Learned estimates of DFT results (not simulated directly).

| Crystal | Symmetry | Case | Functional | Remark | Result |
|---|---|---|---|---|---|
| PbHf2O5 | Cmmm | - | ML-G0W0 with spin-orbit coupling | - | estimated energy gap 3.31 eV |
| Tl3LaTe6 | Ia-3 | (111) surface | ML-r²SCAN | - | E_vac − E_VBM 4.80 eV |
| a-Ni56Ta41B3 | - | - | ML-r²SCAN | a learned potential made the glass | per-atom formation energy -0.12 eV/atom |
| Ra3SiS | Pnma | Ra migration by the vacancy mechanism, charge: 2, path: the easiest | ML-r²SCAN+rVV10 on a learned potential's paths | - | migration energy ΔEm 0.53 eV |
| Y8GaP3Te4 | R-3m | - | ML-r²SCAN+rVV10 | - | estimated energy gap 0.00 eV |
| CdAl2SnAs4 | I-42m | (1 0 2) surface plane | ML-r²SCAN+rVV10 | - | E_vac − E_VBM 5.36 eV |
| BaPr2NiO5 | Immm | - | ML-r²SCANh | without LO-TO splitting | highest Γ-point phonon frequency 719 cm⁻¹ |
| Cu2ZnSiS4 | Cmcm | (0 4 1) surface plane | ML-r²SCAN | - | E_vac − E_VBM 5.13 eV |
| Sr2TiO3F2 | P4/nmm | Ti-site Al | ML-DD-RSH-CAM | further charges may be stable | (0/-1) CTL above the VBM 2.13 eV |
| Y2Pd2Bi | Immm | (0 0 1) surface plane | ML-r²SCAN | - | work function Φ 3.16 eV |
| P6/mmm LaGa2(10-11) covered by Cmc2_1 WP2(010) | - | - | ML-r²SCAN+rVV10 | this method failed a lab check | ideal work of separation (W_sep) 1.86 J m⁻² |
| Nd2VTe4 | Cm | - | ML-HSE | - | ion-clamped dielectric constant 10.1 |
| Cmcm HfTe5(010) covered by Fm-3m VN(100) | - | - | ML-r²SCAN+rVV10 | this method failed a lab check | ideal work of separation (W_sep) 0.52 J m⁻² |
| Fm-3m Au(110)/P6_3/mmc MoTe2(0001) contact | - | - | ML-r²SCAN+rVV10 with HSE06 band edges | this method failed a lab check | n-SBH 0.38 eV |
| TiNb9Al9Mo7 | P2_1/m | - | ML-GGA-PBEsol | - | ρ(300 K) 72 μΩ-cm |
| Sr2AlSbTe5 | Cmc2_1 | - | ML-r²SCAN | - | bulk elastic modulus 30.7 GPa |
| amorphous Sn66In20Al14 oxide | - | - | ML-r²SCAN+rVV10 | a learned potential made the glass | density ρ 6.32 g cm⁻³ |
| Cmcm NiB(010)/I4/mcm Ba3TiS5(001) contact | - | - | ML-r²SCAN+rVV10 with HSE06 band edges | this method failed a lab check | n-SBH 0.93 eV |
| β-Al1.5In0.25Ga0.25O3/β-AlGaO3 interface on β-Al1.25Ga0.75O3(−201) | - | - | an ML model of a dielectric-dependent hybrid + spin-orbit coupling | this method failed a lab check | VBO (β-Al1.5In0.25Ga0.25O3 − β-AlGaO3) 0.10 eV |
| 1L Sb2Te3 contacted by TaN(100) | - | - | ML-r²SCAN+rVV10 with HSE06 band edges | this method failed a lab check | n-SBH -0.36 eV |
| Ti5Si9As6 | P2 | - | ML-r²SCAN, quasi-harmonic to first order | - | αV/3 at 300 K (r2SCAN) 9.5 ppm/K |
| LaPd2VO6 | P4_2/mcm | - | ML-HSE | - | ion-clamped dielectric constant 6.22 |
| Fm-3m LiH(100)/Pnma SrHfO3(010) interface | - | - | ML-r²SCAN+rVV10 with HSE06 band edges | - | VBO (LiH − SrHfO3) 1.69 eV |
| SrCu2S2 | Pnma | 300 K | ML-r²SCAN | - | monoisotopic lattice thermal conductivity 1.19 W/(m·K) |